| Crystal | Symmetry | Theory | Remark | Result |
|---|---|---|---|---|
| monolayer Bi2Se3 supported on NbS2 | - | ML-r²SCAN+rVV10 with HSE06 band edges | this method failed a lab check | electron barrier 0.5 eV |
| Au2RhSc8 | C2/m, no. 12 | ML-r2SCAN | - | plasma frequency 1.6 eV |
| glassy 68.4TiO2–31.6B2O3 (mol%) | - | ML-r2SCAN | a learned potential made the glass | static dielectric constant 13 |
| tetragonal TlInSe2(110)/cubic BaS(100) interface | - | ML-r²SCAN+rVV10 with HSE06 band edges | - | valence offset (film less substrate) 1.0 eV |